Approximate values: calculated results with some random noise added.

When titanium-vacancy-assisted migration of titanium-site niobium in cubic titanium(IV) carbide (No. 225, rock-salt) (remark: The search reached its limit of time before it had tried every likely hop, so a lower path is likelier than usual; The C atoms round a vacancy of Ti can bond to each other in many ways, of which a search meets only some) is treated with approximate r²SCAN, the maximum E_saddle among steps that move the dopant is 6.83 eV.
Turning to Ga2Te5(101) grown on MgGeAs2(110), the approximate r²SCAN+rVV10 work of separation amounts to about 0.69 J m-2.
The approximate r²SCAN 3D migration energy barrier Em for titanium-vacancy-assisted migration of titanium-site niobium in cubic titanium(IV) carbide (No. 225, rock-salt) (remark: The search reached its limit of time before it had tried every likely hop, so a lower path is likelier than usual; The C atoms round a vacancy of Ti can bond to each other in many ways, of which a search meets only some) is about 7.0 eV.
With approximate r²SCAN, the 3D migration energy barrier Em for diffusion of interstitial chlorine in cubic boron monoarsenide (No. 216, zinc-blende, 1- charge state) is 1.4 eV.
Approximate r²SCAN | tantalum-vacancy-assisted migration of tantalum-site zirconium in cubic elemental tantalum (No. 229, bcc) | E_f^vac | 2.99 eV
With exchange and correlation described by approximate r²SCAN, the E(solute in Ge) − E(solute in Si0.25Ge0.75) for Ga_Ge or Ga_Si at the Ge/Si0.25Ge0.75(001) heterointerface (1.59×10¹⁴ per cm²) (remark: the alloy is an ordered stand-in) is -0.25 eV.
Here the Eb (energy cost of separating the pair) for neutral pair from neutral constituents for interstitial H next to interstitial H in zinc-blende SiGe (F-43m, an ordered alloy) is given by approximate HSE as 2.80 eV.
In the approximate HSE description of Te in place of Ge or Si at the interface of Si0.5Ge0.5 on Si(111) (1.95×10¹⁴ per cm²) (remark: the alloy is an ordered stand-in), the segregation energy from bulk Si0.5Ge0.5 is -0.1 eV.
Turning to the beryllium interstitial adjacent to substitutional phosphorus on the nitrogen site (Be_{i}–P_{N}) in wurtzite gallium mononitride (No. 186) (remark: the host may rearrange around P_N–Be_i(0)), the approximate HSE Eb (energy cost of separating the pair) for neutral pair from neutral constituents amounts to -0.1 eV.
Entry for an oxygen vacancy (VO) in bixbyite scandium sesquioxide: approximate r²SCAN donor level (0/+) above Ev = about 3.9 eV.
For substitutional chlorine on the oxygen site adjacent to substitutional carbon on the aluminum site (ClO–CAl) in corundum (aluminum(III) oxide) (remark: C_Al–Cl_O can rearrange into a lower defect), the Eb (energy cost of separating the pair) for neutral pair from neutral constituents expected from approximate HSE is about 5.17 eV.
What does approximate PBE0 give for the double donor level (+/2+) above Ev of Hf on Ga's site next to Li on Ga's site in beta-Ga2O3 (C2/m)? 0.56 eV.
For Sn in place of Ge or Si at the interface of Si0.5Ge0.5 on Si(110) (0.6×10¹⁴ per cm²) (remark: the alloy is an ordered stand-in), the approximate r²SCAN band line-up shift (Si0.5Ge0.5 minus Si) is about 0.0 eV.
Approximate HSE puts the Eb (energy cost of separating the pair) for Al_{Ti}^- + Mg_{Ti}^2- ⇌ (Al_{Ti}-Mg_{Ti})^3- for Al on Ti's site next to Mg on Ti's site in anatase TiO2 (I41/amd) at about -0.12 eV.
For the grain boundary segregation energy per defect of a Σ13(510) grain boundary in Mo with substitutional S at the loose site, approximate r²SCAN yields about -0.93 eV.
For substitutional phosphorus on the selenium site adjacent to substitutional nitrogen on the selenium site (PSe–NSe) in 2H-tungsten(IV) selenide (No. 194), approximate HSE gives the Eb (energy cost of separating the pair) for neutral pair from neutral constituents as about 0.0 eV.
[approximate HSE] The double donor level (+/2+) below Ec for N on O's site next to Zr on Si's site in α-quartz SiO2 (P3221) is about 6.45 eV.
